Estimated by a model fitted to DFT

## zinc-blende InP, Fe_In-Se_P complex
ML-HSE06 results
defect-pair binding energy for Fe_In(-1) + Se_P(+1) → Fe_In–Se_P(0): 0.57 eV

## CaF2 (Fm-3m), As at a site normally held by F next to one Y atom in place of a host Ca atom
ML-estimated HSE06 results
remark: shallow levels aren't counted
+1/0 thermodynamic level (from VBM): 4.28 eV

## zinc-blende CdTe, single P atom replacing Te and a single Li interstitial side by side
ML-HSE06 results
E_B (neutral): 2 eV

## monoclinic ZrO2, In_Zr-Cl_i complex
estimated HSE06 results
remark: shallow levels aren't counted
thermodynamic +2/+1 level above the valence band: 0.6 eV